Surrogate-model predictions

monoclinic hafnium dioxide [P2_1/c], Mg–Lu defect pair (Mg_Hf–Lu_Hf)
functional: ML-estimated HSE06 hybrid DFT
association energy for Lu_Hf^{×} + Mg_Hf^{•} -> (Lu_Hf-Mg_Hf)^{•} (positive = bound): 0.76 eV

4H-carborundum, Cr–vacancy defect pair (Cr_i–V_C)
functional: ML-estimated HSE06 hybrid DFT
association energy for V_C^{×} + Cr_i^{×} -> (V_C-Cr_i)^{×} (positive = bound): 3.79 eV